# Properties predicted by machine learning for known or invented materials (not first-principles results)

compound & symmetry & method & cohesive energy including spin-orbit coupling [eV atom⁻¹] \\
\hline
Hf3TaRh & I4mm & ML-r²SCAN & 6.48 \\
Au3Cu3Ga2In13Er3 & P4/mmm, tetragonal & ML-r²SCAN & 3.21 \\
AlZn6Au & P4/mmm, tetragonal & ML-r²SCAN & 2.06 \\
IrK3Cl6 & P2_1/c, monoclinic & ML-r2SCAN+rVV10 & 3.43 \\
Bi2CaLa & R-3m, rhombohedral & ML-r2SCAN+rVV10 & 3.64 \\
Zr5FeNiSb8 & Pm & ML-r²SCAN & 4.37 \\
AuBi2Tl3Se6 & Pc, monoclinic & ML-r²SCAN & 2.53 \\
In6Y & P4/mmm, tetragonal & ML-r²SCAN & 2.75 \\
IrYMgSc & F-43m, cubic & ML-r²SCAN & 4.57 \\
Ba3Ca2Zr4Au2O14 & Ibam & ML-r²SCAN & 6.20 \\
IrMg4Sr & Pmma, orthorhombic & ML-r²SCAN & 2.74 \\
Y2RhIrSi4 & Amm2 & ML-r²SCAN & 5.78 \\